Estimated by a model fitted to DFT

## wurtzite AlN (P63mc), Li in place of one Al atom paired with a N atom at an interstitial site
ML-HSE06 results
remark: shallow levels aren't counted
-2/-3 ionization level above the VBM: 4.35 eV

## 4H-SiC, interstitial F atom and Mg at a site normally held by Si on neighbouring sites
surrogate HSE06 results
energy gain upon Mg_Si(-2) + F_i(+1) → Mg_Si–F_i(-1): 2.17 eV

## ZnSe (F-43m), migration of interstitial phosphorus, zinc-blende, charge +1
surrogate r2SCAN results
rate-limiting migration barrier: 0.79 eV

## β-Si3N4, nearest-neighbor pair of a magnesium atom occupying a silicon site and carbon in place of one silicon atom
surrogate HSE06 results
remark: shallow levels aren't counted
transition level for +1/0 relative to the VBM: 0.38 eV

## α-Al2O3, complex of Sn at an Al site and a Mn_i interstitial
ML-estimated HSE06 results
pair binding energy at total charge +4: -1.34 eV

## rutile GeO2, Cd on Ge's site next to Ta on Ge's site
surrogate HSE06 results
remark: shallow levels aren't counted
location of ε(0/-1) above the valence band edge: 0.9 eV

## wurtzite BeO (P63mc), P_Be-Cu_i complex
ML-HSE06 results
charge-conserving binding energy for P_Be(-1) + Cu_i(-1) → P_Be–Cu_i(-2): 2.78 eV

## NiSi2 (Fm-3m), F atom at an interstitial site, fluorite-type
surrogate r2SCAN results
migration barrier: 0.71 eV

## Cu2O (Pn-3m), Te_O-Li_i complex
ML-predicted HSE06 results
Fermi-level-dependent binding energy at the valence band's top: 0.03 eV

## wurtzite GaN (P63mc), interstitial Cu and an empty N lattice site side by side
estimated HSE06 results
remark: shallow levels aren't counted
transition level above valence band (+3/+2): 0.02 eV

## diamond cubic Si (Fd-3m), Fe_i-Ni_i complex
ML-predicted HSE06 results
remark: shallow levels aren't counted
position of the +1/0 level above the VBM: 0.74 eV

## WS2 (P63/mmc), interstitial Si atom [+4], bulk 2H
ML-r2SCAN results
activation energy for migration: 1.47 eV

## Ni, B_Ni–V_Ni complex, fcc
surrogate r2SCAN results
migration enthalpy: 1.22 eV

## baddeleyite (ZrO2), Mg at a site normally held by Zr paired with the Li interstitial at nearest-neighbour distance
ML-predicted HSE06 results
remark: shallow levels aren't counted
ε(+1/-1) above the valence band maximum: 1.08 eV

## orthorhombic YF3, +2 state of S atom at an interstitial site
surrogate r2SCAN results
hopping barrier for long-range diffusion: 1.17 eV

## HfZrO4 (Pc), first-neighbour pair formed by As at a site normally held by Zr and the Re_Zr substitutional defect, an ordered alloy
surrogate HSE06 results
remark: shallow levels aren't counted
ε(-1/-2) above the valence band maximum: 4.61 eV

## MgO (Fm-3m), vacancy-assisted Ba on Mg sites (with V_Mg) [-2], rock-salt
estimated r2SCAN results
migration barrier: 2.82 eV

## TiO2 (I41/amd), Te_O–V_O pair in the 0 charge state, anatase
ML-predicted r2SCAN results
kinetic barrier to long-range diffusion: 2.77 eV

## ZnTe (F-43m), mobile interstitial Mo in charge state +3, zinc-blende
surrogate r2SCAN results
long-range migration barrier: 1.39 eV

## bulk 2H-MoS2, Nb on Mo's site next to interstitial Fe
estimated HSE06 results
remark: shallow levels aren't counted
ε(+1/0) measured down from the conduction band edge: 0.6 eV

## zinc-blende CdTe, interstitially diffusing Mo in charge state 0
ML-predicted r2SCAN results
activation energy for migration: 0.85 eV

## monoclinic indium gallium zinc oxide (P2/m, monoclinic), tungsten incorporated on the indium sublattice adjacent to a vanadium interstitial, an ordered alloy
ML-estimated HSE06 results
binding energy (positive if they attract) (Fermi level at the conduction band's bottom): 0.9 eV

## orthorhombic Si2N2O, Li_Si-N_i pair
ML-predicted HSE06 results
binding energy of the complex formed via Li_Si(+1) + N_i(+1) → Li_Si–N_i(+2): 3.15 eV

## bixbyite Sc2O3, Hf_Sc substitution next to a H interstitial
surrogate HSE06 results
binding energy evaluated at the conduction band's bottom: -0.01 eV